Estimates from a network trained on simulations for real and hypothetical materials:

CaGaAlSiN4 (P31)
functional: ML-r²SCANh
remark: without LO-TO splitting
highest-frequency Γ mode without LO–TO splitting: 948 cm-1

AlAs0.9375P0.0625/AlP on GaAs(001)
functional: ML-HSE06 + SOC
remark: this method failed a lab check
valence band offset ΔEv (positive if lower in AlP): 0.3 eV